## orthorhombic EuB₅O₇F₃ in #36
ML-r²SCAN results
mean linear thermal expansion at 300 K: 12.0 ppm/K